Compound; Symmetry; Method; Cohesive energy (E_coh) [eV atom⁻¹]
Sc2PtCu3; Fmmm; ML-DFT-r2SCAN; 4.7